ML estimates for known or invented materials:

ML-r²SCAN+rVV10 with HSE06 band edges run on MgI2(0001)/SiO2(101) [I-42d], lattice match 3 finished: barrier height for holes going from the film to the substrate = 3.13 eV
ML-r²SCAN with HSE06's shift run on (WO3)0.919(Nb2O5)0.081 glass (remark: a learned potential made the glass; this method failed a lab check) finished: predicted optical band gap (Tauc) = 3.93 eV